orthorhombic Li8Ni3Sb4Pd (Pnnm, orthorhombic) was studied in ML-HSE06, where its estimated energy band gap equals 0.00 eV.